ML-r2SCAN predicts that a-HfSiO4 with a LaGa metal gate, with 4.5 O/nm² at the interface (remark: a learned potential made the glass) has an unrelaxed Wad of 2.3 J/m2.

ML-r2SCAN gives a-ZrO2 with a largely disordered Pd3Mo metal gate (remark: a learned potential made the glass) an unrelaxed Wad of 2.0 J/m2.